Learned estimates of DFT results for real and hypothetical materials.

[ML-HSE06+SOC] junction between In0.6875Al0.1875Ga0.125P and GaSb0.5As0.5, strained to In0.0625Ga0.9375As (110) (remark: this method failed a lab check): barrier height for holes going from In0.6875Al0.1875Ga0.125P to GaAs0.5Sb0.5 = -1.1 eV
[ML-r2SCAN with HSE06 band edges] TaNi2 on SiGe(110) (remark: this method failed a lab check): n-type barrier height = 0.6 eV
[ML-r2SCAN meta-GGA] Mg3Rh4Ti [P4/mmm, tetragonal]: estimated band gap = 0.0 eV
[ML-r2SCAN+rVV10] AuCsPo [Pmma, orthorhombic], (100) face: surface energy σ = 0.3 J/m^2
[ML-r2SCAN meta-GGA] a-SiO2/a-HfO2 interface with In–Th oxide interlayer (cation ratio 50:50) (remark: a learned potential made the glass; this method failed a lab check; the HfO2 is largely crystalline): threshold voltage shift ΔVth = -0.21 V
[ML-r2SCAN+rVV10 with HSE06 band edges] Na(110) on LiGaO2(010) (β-NaFeO2 structure): n-type barrier height = 0.8 eV
[ML-r2SCAN+rVV10 and PBEsol+U] NaPaPtS3 [Cmcm, orthorhombic]: high-frequency relative permittivity = 11
[ML-HSE06 hybrid DFT] Br2CdCl6Na6 [Fm-3m, cubic]: estimated band gap = 5.1 eV
[ML-r2SCAN+rVV10 with HSE06 band edges] tetragonal MnO2 (101) with an orthorhombic LaAsTe (001) overlayer: barrier height for holes going from LaAsTe to MnO2 = 1.6 eV
[ML-r2SCAN meta-GGA] CeGe6PtScTi [P3m1, trigonal]: plasma frequency = 2.6 eV
[ML-r2SCAN+rVV10] Al3Sc (111)–TaN-terminated Ta2N (−12−11) interface (remark: this method failed a lab check): ideal work of separation (W_sep) = 3.1 J/m^2
[ML-r2SCAN meta-GGA] amorphous Si59Sc38Ti3 oxide (remark: a learned potential made the glass): form. energy = -3.2 eV/atom
[ML-r2SCAN meta-GGA] Ca12Ac3BAs12 [P-1] (remark: without LO-TO splitting): ω_max(Γ) = 473 cm⁻¹
[ML-r2SCAN meta-GGA] IrLa3Si2 [Pnma, orthorhombic]: shear modulus G = 27 GPa
[ML-r2SCAN meta-GGA] LiBa4CeCd4P7 [R3m], temperature: 300: r2SCAN-BTE orientationally averaged lattice thermal conductivity at 300 K in the isotopically pure limit = 2.7 W/m·K
[ML-optB86b-vdW] RhAuGa4 [Imma]: estimated band gap = 0.0 eV
[ML-r2SCAN+rVV10] amorphous Sn77In11Zn7Ga5 oxide (remark: a learned potential made the glass): Young's modulus = 126 GPa
[ML-r2SCAN+rVV10] cubic NaBr (110) on a fcc Cu (100) substrate (remark: this method failed a lab check): separation work = 0.7 J/m^2
[ML-r2SCAN+rVV10] cubic RbBr (100) on a hexagonal AgCoO2 (0001) substrate (remark: this method failed a lab check): separation work = 0.7 J/m^2
[ML-HSE06 on a learned potential's paths] stannous oxide [Pnma, orthorhombic], migration of the O vacancy, ion charge: -2, path: the easiest: activation energy for migration = 0.7 eV
[ML-r2SCAN with HSE06 band edges] ordered Hg0.5Cd0.25Zn0.25S [I-42m, tetragonal], Ca_Cd, at the chemical potential limit most favorable to the defect (remark: further charges may be stable): formation energy (EF = Eg/2) = 0.6 eV
[ML-r2SCAN meta-GGA] O7PbSm2Zr [P4_122, tetragonal]: ε∞ (r2SCAN) = 4.6
[ML-RPBE] Sn4Y [I4/m, tetragonal], (001) face: Ead of O using RPBE = -0.1 eV
[ML-r2SCAN+rVV10 with HSE06 band edges] R-3m MoB2(10-14) on Fm-3m BaO(100) (remark: this method failed a lab check): n-type barrier height = 0.8 eV